ML-r²SCAN predicts that the crystalline Mo3ZrN4/HfO2 interface, with 4.5 interfacial O atoms per nm² (remark: a learned potential made the glass; this method failed a lab check) has an effective work function of 4.88 eV.

ML-r²SCAN predicts that Sc4Co9Ni3 in P2/c has a formation energy of -0.23 eV per atom.

ML-r²SCAN predicts that Hf2Al4C5 in R-3m, #166 has a phonon-limited resistivity at 300 K of 53 μΩ cm.

ML-HSEsol predicts that BaBiYHfS6 in Pc, #7 has an electronic permittivity of 7.42.

ML-r2SCAN+U gives the (010) surface of CrCoCu2F12 in Pna21 (from the bulk band edges) an ionization energy of 8.87 eV.

ML-r2SCAN with hybrid band edges predicts that amorphous Hf0.9Mg0.1O1.16N0.5 on Ga2AsSb (remark: a learned potential made the glass; this method failed a lab check) has an electron barrier of 1.95 eV.

ML-r2SCAN+rVV10 gives amorphous Ga76Si15Mg9 oxide (remark: a learned potential made the glass) a Young's modulus of 104 GPa.

ML-r²SCAN gives Nb4V3CoGe4W3C3 in P-6m2, #187 a predicted band gap of 0.00 eV.

ML-r2SCAN+U gives the CaIrF5 (11-3) surface in C2/c, #15 (from the bulk band edges) an ionization energy of 6.21 eV.

ML-r²SCAN gives Li6LuFe6O2F17 in Cc, #9 a hole mass of 46 m_e.

ML-r2SCAN+rVV10 predicts that amorphous W36Te64 (remark: a learned potential made the glass) has a density of 8.08 g/cm³.

an ML model of the study of adsorption in HSE06 (starting from r2SCAN+rVV10's structures) gives the SrAl2Te2S2 (011) surface in Cccm, #66 an adsorption energy of S by HSE06 of 0.09 eV.

ML-HSE06 gives Sc2CrHfS6 in R3, #146 a predicted band gap of 0.79 eV.

ML-r2SCAN with HSE06 band edges predicts that AlGaN2(10-10) contacted by AuZn (remark: this method failed a lab check) has an electron barrier of 2.06 eV.

ML-r²SCAN gives a neutral vacant P site (VP) in Ga3AlP4 in P-43m, #215 (P-rich conditions) a formation energy of 4.30 eV.

ML-r2SCAN+rVV10 predicts that the (130) surface of RbKUSe3 in Cmcm (from the bulk band edges) has an ionization energy of 3.88 eV.

ML-r²SCAN predicts that glassy Fe–Si–B (60 at.% Fe, 17 at.% Si and 23 at.% B) (remark: a learned potential made the glass) has a density of 6.63 g/cm³.

ML-BEEF-vdW, on RPBE's structures predicts that the PdCu (110) surface in Pm-3m, #221 has an adsorption energy of S by BEEF-vdW of -1.33 eV.

ML-HSE06 gives MnSiF6 in R-3 a predicted band gap of 6.93 eV.

ML-r²SCAN gives Si3MoPt2Rh in P31m, #157 a plasma frequency of 3.88 eV.

ML-r2SCAN+rVV10 predicts that glassy magnesium calcium oxide (Ca/(Mg+Ca) = 0.26) (remark: a learned potential made the glass) has a density of 2.91 g/cm³.

ML-r²SCAN predicts that Sc6PN5 in C2/m, #12 has a phonon-limited resistivity at 300 K of 27.8 μΩ cm.

ML-r²SCAN gives CuIn2AsS2 in I-4m2, #119 a formation energy of -0.53 eV per atom.

ML-r2SCAN with HSE06's shift gives amorphous B81La19 oxynitride with 63% N (remark: a learned potential made the glass; this method failed a lab check) a predicted Tauc gap of 4.24 eV.

ML-r2SCAN with hybrid band edges predicts that the Si0.9Dy0.1O1.19N0.51–GaN interface (remark: a learned potential made the glass; this method failed a lab check; 4f levels left out) has an electron barrier of 3.16 eV.

ML-r2SCAN+rVV10 with HSE06 band edges predicts that Mo(110) on top of Sn-terminated SrSnO3(010) has an electron barrier of 0.22 eV.

ML-r2SCAN with HSE06 band edges predicts that As on the Sr site (AsSr) in SrAs2Al2O7 in I4/mmm, #139 (optimal growth conditions for forming the defect) (remark: further charges may be stable) has a formation energy with Fermi level in mid gap of 2.57 eV.

ML-r2SCAN+rVV10 with HSE06 band edges gives Se on the S site (SeS) in Mo2SeS3 in Pm, #6 (optimal growth conditions for forming the defect) (remark: further charges may be stable) a formation energy with Fermi level in mid gap of -0.03 eV.

ML-r²SCAN predicts that Mg6GePt4Rh5 in Pc, #7 has a plasma frequency of 4.41 eV.

ML-r2SCAN+rVV10 with HSE06 band edges predicts that the single-layer SnS/Y(0001) interface (remark: this method failed a lab check) has an electron barrier of 0.91 eV.

ML-r2SCAN with HSE06's shift predicts that amorphous Sb51S41Te8 (remark: a learned potential made the glass; this method failed a lab check) has a predicted Tauc gap of 0.85 eV.

ML-r2SCAN+rVV10 predicts that Cu(111) on top of MgO(110) (remark: this method failed a lab check) has a work of separation of 1.75 J/m².